Approximate values from a learned model for materials that may not exist (not calculations)

ML-r²SCAN run on LaHClF(0001) slab [R-3m] finished: ionisation energy = 7.71 eV